CaAsAg2 (space group P4/mmm) was studied in ML-r2SCAN meta-GGA, where its interband ε2 at 0.75 eV equals 4.54. Within ML-r2SCAN meta-GGA, CaSrMg4 (space group Imm2) is found to have an interband ε2 at 0.75 eV of 49.3.